All results below come from a machine-learned surrogate that estimates what the named method would give; none is a calculation or measurement. Some random noise has been added.

Our ML-predicted HSE06 estimate of the total binding energy for a dopant-vacancy complex of composition Ge2NV in elemental silicon (remark: all defects neutral) is about 3.1 eV.
The predicted film-substrate work of separation (including relaxation, with the impurity remaining on the surface where it is more stable) for Al (111) on calcium hexaboride-type LaB6 (111) with fluorine at 0.77 monolayer coverage trapped beneath the film (remark: this method has passed no lab check, and failed one on pairs that react), using ML-predicted r2SCAN+rVV10, is 0.8 J/m².
Entry for the sulfur interstitial at the junction of ReSi and SiGe (100) (remark: an idealized interface): ML-predicted r²SCAN dopant segregation energy (positive if the dopant prefers the semiconductor interior to every interface site) = -3.4 eV.
At the ML-predicted HSE06 level, the binding energy (positive if they attract) (between neutral defects) for the F_O–Cd_La center in rhombohedral perovskite AlLaO3 is about 4.43 eV.
Density functional theory with ML-predicted r²SCAN puts the interfacial segregation energy (energy at the preferred interface site, taking the semiconductor interior as zero) for the vanadium interstitial at the buried interface of ZrGa-covered Si (110) (remark: an idealized interface) at about -2.2 eV.
Result for the PtIn2/Si (100) heterointerface hosting the S_i defect (remark: an idealized interface), ML-predicted r²SCAN level, segregation energy (best interface site versus semiconductor bulk, negative values favour pile-up): about -2.43 eV.
